| Crystal | Symmetry | System | Functional | Remark | Result |
|---|---|---|---|---|---|
| Cu (100)–ZrS2 monolayer interface | - | - | ML-r²SCAN+rVV10 with HSE06 band edges | this method failed a lab check | n-type Schottky barrier height 0.37 eV |
| rhombohedral CuGePS | R3m, #160 | Mg dopant on a Cu site, growth conditions giving the lowest defect formation energy | ML-r²SCAN with HSE06 band edges | further charges may be stable | formation energy (E_F = E_g/2) 0.95 eV |
| triclinic MgNiP2O7 | P-1, #2 | 300 K | ML-r²SCAN+U | - | phonon thermal conductivity of the isotopically pure crystal 5.4 W/m·K |
| orthorhombic Sr4Co5Sn | Pmm2, #25 | - | ML-DFT (r2SCAN) | - | shear modulus 21.1 GPa |
| NaLi2YCl6 | R3 | (11-20) surface, from the bulk band edges | ML-r²SCAN+rVV10 | - | ionization potential (IP) 8.44 eV |
| Cmcm SnSe(010) on R-3m Sr3P2O8(0001) | - | - | ML-r²SCAN+rVV10 | this method failed a lab check | W_sep 0.39 J/m2 |
| CoNb2O6 | P63/m | (10-11) surface, from the bulk band edges | ML-hybrid DFT (HSE06) | - | ionization potential (IP) 7.89 eV |
| amorphous As62Y27Sc11 oxide | - | - | ML-DFT (r2SCAN) | a learned potential made the glass | formation energy E_f -2.56 eV per atom |
| TiMo3C4 | P-3m1 | - | ML-DFT-PBEsol | - | electrical resistivity at 300 K 31.6 micro-ohm cm |
| monoclinic Ba2GeSe4 | P2_1/m, #11 | - | ML-r²SCAN+rVV10 | - | effective mass of holes 0.72 m0 |
| Si (111) grown on CaGe2O5 (10-1) | - | - | ML-r²SCAN+rVV10 with HSE06 band edges | - | band offset VBM(Si) − VBM(CaGe2O5) 3.06 eV |
| amorphous Sb28As18Se54 | - | - | ML-r²SCAN with HSE06's shift | a learned potential made the glass; this method failed a lab check | predicted Tauc optical gap 1.31 eV |